Approximate values: calculated results with some random noise added.

Our approximate hybrid DFT (HSE06) estimate of the metastable transition level above valence band (+1/0) for S on O's site next to a vacancy of O in beta-Ga2O3 (C2/m) is 2.5 eV.
We consider the (N_{Te}–N_{Te}) defect complex in zinc-blende ZnTe (remark: a lower state of N_Te–N_Te(-1) may be missing), for which the approximate hybrid DFT (HSE06) metastable transition level above valence band (-1/-2) is 0.50 eV.
The approximate DFT (r2SCAN) metastable transition level above valence band (+2/+1) for the (S_{O}–Sn_{Ga}) defect complex in beta-gallium oxide is 0.11 eV.
The approximate hybrid DFT (HSE06) functional places the metastable transition level above valence band (0/-1) for a vacancy of O next to a vacancy of Ti in rutile TiO2 (P42/mnm) (remark: sensitive to the host's soft mode; the host may rearrange around v_O–v_Ti(0)) at about 1.2 eV.
With exchange and correlation described by approximate DFT (r2SCAN), the metastable transition level above valence band (0/-1) for the (F_{O}–Si_{Sc}) defect complex in cubic scandium oxide is about 4.4 eV.
Using approximate DFT (r2SCAN), we find that the metastable transition level above valence band (+1/0) for Ta on Hf's site next to interstitial H in monoclinic HfO2 (P21/c) is about 1.97 eV.
Method: approximate hybrid DFT (HSE06); property: metastable transition level above valence band (+7/+6); structure: the (Ge_{Zr}–N_{O}) defect complex in monoclinic zirconia (P2_1/c) (remark: the host may rearrange around Ge_Zr–N_O(+7); Ge_Zr–N_O(+7) may not be converged); value: 1.07 eV.
With exchange and correlation described by approximate hybrid DFT (HSE06), the metastable transition level above valence band (+3/+2) for As on N's site next to interstitial N in wurtzite GaN (P63mc) (remark: As_N–N_i(+3) has rearranged away from the named sites) is 1.9 eV.
The approximate DFT (r2SCAN) metastable transition level above valence band (+5/+4) for the (Si_{Hf}–N_{i}) defect complex in baddeleyite-type hafnium oxide is about 0.13 eV.
Q: What is the approximate DFT (r2SCAN) metastable transition level above valence band (+1/0) for the (O_{As}–Sn_{Ga}) defect complex in zinc-blende gallium arsenide (F-43m)? A: 0.56 eV.
Here the metastable transition level above valence band (-2/-3) for Si on Hf's site next to a vacancy of Hf in HfZrO4 (Pc, an ordered alloy) is given by approximate DFT (r2SCAN) as 1.52 eV.
Here the metastable transition level above valence band (-3/-4) for C on Si's site next to Mg on Si's site in beta-Si3N4 (P63/m) (remark: some electrons of C_Si–Mg_Si(-4) may be the host's own; C_Si–Mg_Si(-4) may not be converged) is given by approximate PBE0 as 5.05 eV.
